Estimated by a model fitted to DFT

* Si-I, Ag on the Si site paired with a Co atom at an interstitial site: ML-estimated HSE06 defect-pair binding energy for Ag_Si(-1) + Co_i(0) → Ag_Si–Co_i(-1) 1.39 eV
* polar orthorhombic HfO2, Re at a site normally held by Hf immediately neighbouring interstitial O: ML-predicted HSE06 (remark: shallow levels aren't counted) ε(-4/-5) − E_V 5.35 eV